Surrogate-model predictions

Q: What does surrogate r2SCAN+rVV10 give for Zr(0001) [P63/mmc] with a Pd13Te3(111) [Fd-3m] overlayer?
A: The work of separation is 4.41 J/m^2.

Q: What does surrogate r2SCAN+rVV10 give for SrMoO4(101) [I41/a] with a ZrO2(101) [P42/nmc] overlayer?
A: The work of separation is 0.82 J/m^2.